These calculated values have been blurred a little, so none is exact

We ran approximate HSE06 on Ba in place of one Hf atom paired with Sr in place of one Hf atom in monoclinic HfO2 (remark: the host may rearrange around Ba_Hf–Sr_Hf(0)) and found that its transition level below conduction band (0/-2) is 3.98 eV.